Throughout this document, values are a machine-learned model's estimates of what the named functional would produce, not calculations or measurements. Some random noise has been added.

The value we adopt for the ML-hybrid DFT (HSE06) binding energy (positive = bound) for neutral pair from neutral constituents of interstitial Pt next to interstitial Zn in Si2N2O (Cmc21) is 1.3 eV.
Turning to the complex formed by a C dopant on a P site and interstitial Ru in zincblende InP (F-43m, No. 216), the ML-hybrid DFT (HSE06) association energy (neutral pair from neutral constituents, energy released on pairing) amounts to about 2.1 eV.
Using ML-hybrid DFT (HSE06), we find that the pairing energy (neutral defects, > 0 is attractive) for a pair made of F in an interstitial position and Te on the O site in magnesia (MgO) is about 1.00 eV.
ML-hybrid DFT (HSE06) puts the binding energy Eb (energy cost of separating the pair) for neutral defects for the Auᵢ–Te_C center in 4H-CSi at 1.4 eV.
As for Fe on Ce's site next to interstitial Mn in ceria (CeO2) (Fm-3m), the pair binding energy (neutral pair from neutral constituents, isolated defects minus complex) with ML-hybrid DFT (HSE06) comes out at 4.30 eV.
ML-hybrid DFT (HSE06) | interstitial Pt next to interstitial vanadium in zinc-blende InP (F-43m) | E_bind (positive if bound) for neutral defects | about 1.01 eV
ML-hybrid DFT (HSE06) | a complex of interstitial carbon and interstitial ruthenium in o-HfO2 (Pca21, no. 29) | complex binding energy for neutral pair from neutral constituents (positive = bound) | 3.4 eV
Turning to a defect pair of the Ru interstitial and the Ru interstitial in 2H-MoS2, the ML-hybrid DFT (HSE06) binding energy (positive if they attract) (between neutral defects) amounts to 1.0 eV.
For a calcium–ruthenium defect pair (Ca$_{\mathrm{Al}}$–Ru$_{\mathrm{i}}$) in alpha-Al$_{2}$O$_{3}$, we find the ML-hybrid DFT (HSE06) binding energy (positive if they attract) (between neutral defects) to be 6.5 eV.
Here the E$_{bind}$ (positive if bound) for neutral pair from neutral constituents for a Br dopant on an O site complexed with a C dopant on a Mg site (BrO–CMg) in MgO is given by ML-hybrid DFT (HSE06) as 1.8 eV.
Next is a pair made of interstitial Ru and a Bi substitutional on O in HfO₂ (Pca2₁), where ML-hybrid DFT (HSE06) puts the pairing energy (positive means attraction) for neutral pair from neutral constituents at 3.4 eV.
